# Learned estimates of DFT results for possibly hypothetical materials (not calculations)

melt-quenched amorphous 55Al2O3–32.6ZrO2–12.4MgO (mol%) / ML-r2SCAN with HSE06's shift (remark: a learned potential made the glass; this method failed a lab check) / estimated Tauc-plot optical bandgap 5.58 eV
melt-quenched amorphous 70.4SiO2–23.5B2O3–6.2HfO2 (mol%) / ML-r2SCAN with HSE06's shift (remark: a learned potential made the glass; this method failed a lab check) / estimated Tauc-plot optical bandgap 7.13 eV
melt-quenched amorphous 75.4Al2O3–24.6ZrO2 (mol%) / ML-r2SCAN with HSE06's shift (remark: a learned potential made the glass; this method failed a lab check) / estimated Tauc-plot optical bandgap 5.63 eV
amorphous Ta55Ge37Ti8 oxide / ML-r2SCAN with HSE06's shift (remark: a learned potential made the glass; this method failed a lab check) / estimated Tauc-plot optical bandgap 4.76 eV